Provenance: each value below was estimated by a machine-learned model emulating the named method, and none was calculated or measured. Some random noise has been added.

For a complex of an extra Ru atom between lattice sites and a single Ag interstitial at nearest-neighbour separation in silicon (remark: all defects neutral), the pair binding energy at the ML-estimated HSE06 level of theory is about 0.6 eV.
For a system consisting of a single Pt atom replacing Si directly beside a substitutional As atom in Si (Fd-3m), the ML-estimated HSE06 neutral-pair binding energy (positive when the pair is more stable than its separate neutral parts) is 1.46 eV.
For a system consisting of Ca substituting for Ge and one Ta atom in an interstitial position side by side in Ge (Fd-3m), the ML-estimated HSE06 neutral-pair binding energy (positive when the pair is more stable than its separate neutral parts) is 2.14 eV.
In ML-estimated HSE06, the binding energy (cost of moving the two defects far apart, all species neutral) associated with the nearest-neighbour pair of the Cl_Si substitutional defect and an extra Cl atom between lattice sites in silicon is 3.07 eV.
Modelling the In(101)-on-HfO2(100) (polar orthorhombic hafnia structure) interface carrying 2.6e14 atoms/cm² of C (remark: this method failed a lab check: a work of adhesion's change between two substrates) with ML-estimated r2SCAN+rVV10, one finds that the work of separation is 0.66 J/m².
